Estimates for ideal, clean interfaces

ML-estimated r2SCAN+rVV10 predicts that Imma MgB7(010) on Pnma LaScO3(100) has a work of separation (WoS) of 1.99 J/m².

ML-estimated r2SCAN+rVV10 gives tetragonal Ti5Se4(110) on a rhombohedral Ni3S2(10-11) substrate a work of separation (WoS) of 1.02 J/m².

ML-estimated r2SCAN+rVV10 gives cubic TaN(100) on a cubic LiCl(100) substrate (remark: this method failed a lab check: work of separation) a work of separation (WoS) of 0.67 J/m².

ML-estimated r2SCAN+rVV10 gives V(110)/TaC(001) (rock salt type) (remark: this method has passed no lab check, and failed one on pairs that react) an interfacial cleavage energy of 4.32 J/m².